Estimates for ideal, clean interfaces

At the ML-estimated r2SCAN+rVV10 level, P-3m1 Ti2O(0001) on Pnma Ir2Si(010) shows an interface separation energy of 5.89 J m⁻².
At the ML-estimated r2SCAN+rVV10 level, a film of sodium(110) on rhodium silicide (110) (remark: this method has passed no lab check, and failed one on pairs that react) shows a work of interfacial separation per unit area of 1.59 J m⁻².